- Rb-Cd-In compound Rb<sub>2</sub>Cd<sub>3</sub>In [Pmma, No. 51], (100) face: an ML model of the study of adsorption in HSE06 (starting from r2SCAN's structures) E<sub>ads</sub>(H) from HSE06 -0.05 eV
- Y-Cu-Ag compound Y<sub>6</sub>CuAg<sub>2</sub> [P-62m, No. 189], (0001) face: ML-r²SCAN hydrogen adsorption energy calculated with the r²SCAN functional -1.19 eV
- zirconium aluminum nitride Zr<sub>4</sub>AlN<sub>2</sub> [Cmcm, No. 63], (130) face: ML-BEEF-vdW, on RPBE's structures adsorption energy ΔE<sub>ads</sub> of CO calculated with the BEEF-vdW functional -2.41 eV
- DyFe₆P₆(010) surface [Cmcm, No. 63]: ML-RPBE OH adsorption energy using the revised PBE functional of Hammer, Hansen and Nørskov -0.91 eV
- Pt-In compound PtIn [P6<sub>3</sub>/mmc, No. 194], (10-10) face: ML-RPBE E<sub>ad</sub> of H using RPBE -0.25 eV
- Zr-Ga-Bi compound Zr<sub>5</sub>GaBi [P2<sub>1</sub>/m, No. 11], (010) face: ML-r²SCAN fluorine adsorption energy calculated with the r²SCAN functional -3.00 eV
- Y2MnRh3 [R-3m], (10-11) surface: ML-RPBE OH adsorption energy using the revised PBE functional of Hammer, Hansen and Nørskov -1.58 eV
- CrMnGaC [P-3m1], (10-12) surface: ML-RPBE E<sub>ad</sub> of H using RPBE -0.32 eV
- Ba2InTaO6 [Fm-3m], (100) surface: an ML model of the study of adsorption in HSE06 (starting from r2SCAN's structures) E<sub>ads</sub>(H) from HSE06 0.09 eV
- Ba-Ag-Pb compound BaAgPb [P-62m, No. 189], (11-21) face: ML-r²SCAN hydrogen adsorption energy calculated with the r²SCAN functional -0.30 eV
- Pt13Si2 [P-1], (11-2) surface: ML-BEEF-vdW, on RPBE's structures BEEF-vdW hydrogen adsorption energy E<sub>ads</sub> -0.42 eV
- beryllium vanadium copper oxide Be<sub>3</sub>VCu<sub>7</sub>O<sub>15</sub> [R-3, No. 148], (01-12) face: ML-RPBE E<sub>ad</sub> of H using RPBE -1.89 eV
- Hf2ScMn10Ga5Co12 [Amm2], (031) surface: an ML model of the study of adsorption in HSE06+D4 (starting from r2SCAN's structures) ΔE_N* (HSE06+D4) -1.85 eV
- Gd<sub>3</sub>AlGa<sub>2</sub>Pt<sub>6</sub>O<sub>16</sub> (01-12) surface [P3m1, No. 156]: ML-RPBE E<sub>ad</sub> of N using RPBE 1.13 eV
- rubidium ytterbium iodide Rb<sub>2</sub>YbI<sub>4</sub> [Cm, No. 8], (110) face: ML-RPBE E<sub>ad</sub> of O using RPBE 0.30 eV
- bismuth chromium oxide BiCrO<sub>3</sub> [P2<sub>1</sub>/c, No. 14], (10-2) face: ML-RPBE COOH adsorption energy using the revised PBE functional of Hammer, Hansen and Nørskov -0.36 eV